A fitted model's guesses for materials that may not exist (not calculations):

compound	space group	functional	result
Cd2PbS4	Pbam	ML-HSE06 hybrid DFT	density 5.78 g/cm³
cubic TiN(100)/cubic RbAu(110) interface	-	ML-r2SCAN+rVV10	shortest distance across 2.79 Å
MgThN2	R-3m	ML-r2SCAN meta-GGA	vibrational free energy (1000 K) -269 meV/atom
VBIr3PdRh	P-3m1	ML-r2SCAN meta-GGA	Young's modulus 343 GPa
Ba5La6Y4Mo3W2O30	P2_1	ML-HSE06 hybrid DFT	reflectance below the gap 0.139
Na2ZnSb(SH)S3	P-1	ML-HSE06 hybrid DFT	reflectance below the gap 0.123
Sc2AgAs	Amm2	ML-r2SCAN meta-GGA	states at the Fermi level 0.595 per eV per atom
La2MnSnO6	R-3	ML-r2SCAN+U	magnetisation 0.000 T